Within ML-HSE06 + spin-orbit coupling, the interface of Al$_{0.125}$Ga$_{0.875}$As$_{0.4375}$Sb$_{0.5625}$ with Al$_{0.6875}$In$_{0.3125}$As (substrate: InP(001)) (remark: this method failed a lab check) is found to have an electron barrier from the first layer into the second of 0.1 eV.
Within ML-r²SCAN, Hf2Ga2FeCoRh2 [F-43m] is found to have a plasma frequency of 2.9 eV.
Ti$_{10}$Ga$_{9}$C$_{16}$ [Pm] was studied in ML-GGA-PBEsol, where its bulk modulus equals 193 GPa.
Within ML-r²SCAN, Ga(OH)F2 [Pnma] is found to have a hole mass of 6 m_e.
Within ML-r²SCAN, Ag with K in solid solution (800 K) is found to have a free energy of segregation to grain boundaries of -0.8 eV.
Co2NiAs4 [Fd-3m] was studied in ML-PBEsol + spin-orbit coupling, where its phonon-limited resistivity at 300 K equals 26 μΩ cm.
melt-quenched amorphous Ga$_{0.21}$Ge$_{0.22}$Sb$_{0.16}$Te$_{0.41}$ was studied in ML-r²SCAN with HSE06's shift (remark: a learned potential made the glass; this method failed a lab check), where its estimated Tauc gap equals 0.6 eV.
Within ML-r²SCAN, Yb$_{7}$Ta$_{3}$Nb$_{15}$ [P6$_{3}$/mcm] is found to have an estimated band gap of 0.0 eV.
Within ML-r²SCAN, TaNb$_{7}$Si$_{8}$O$_{32}$ [I$\bar{4}$2m] is found to have a shear modulus of 100 GPa.
the La$_{2}$Sn$_{2}$O$_{7}$(100) (Fd$\bar{3}$m)/InSb(110) (F$\bar{4}$3m) heterojunction was studied in ML-r²SCAN+rVV10 with HSE06 band edges, where its valence offset (film less substrate) equals -2.8 eV.
Within ML-r²SCAN, Mg$_{3}$RhAu$_{2}$Ga$_{3}$ [P$\bar{4}$2m] is found to have an energy of formation of -0.5 eV/atom.
the interface between amorphous Ti$_{0.9}$Nb$_{0.1}$O$_{1.25}$P$_{0.53}$ and GaN was studied in ML-r²SCAN with hybrid band edges (remark: a learned potential made the glass; this method failed a lab check), where its electron barrier equals 0.5 eV.
The (102) surface of VBAsO [P4/nmm] was studied in ML-r²SCAN, where its work function equals 4.5 eV.
Within ML-r²SCAN, the Ni$_{3}$In/amorphous ZrO$_{2}$ interface (remark: a learned potential made the glass; this method failed a lab check) is found to have an effective work function of 4.1 eV.
Ta$_{5}$VW$_{6}$ [Immm] was studied in ML-PBEsol + spin-orbit coupling, where its phonon-limited resistivity at 300 K equals 9 μΩ cm.
Within ML-HSE06 + spin-orbit coupling, the interface of GaSb$_{0.8125}$As$_{0.1875}$ with AlSb$_{0.875}$As$_{0.125}$ (substrate: InAs(001)) (remark: this method failed a lab check) is found to have a hole barrier from the first layer into the second of 0.5 eV.